Predictions of a model fitted to DFT for real and hypothetical materials (not simulated directly)

Ir4Ni5Si4 in P-62m
functional: ML-DFT (r2SCAN)
unscreened Drude plasma energy: 2.84 eV

ZrTa2C3 in P-3m1
functional: ML-DFT (r2SCAN)
unscreened Drude plasma energy: 6.19 eV

BSe3Y4 in C2/m
functional: ML-DFT (r2SCAN)
unscreened Drude plasma energy: 3.52 eV

BrY2Se2 in I4/mmm
functional: ML-DFT (r2SCAN)
unscreened Drude plasma energy: 3.51 eV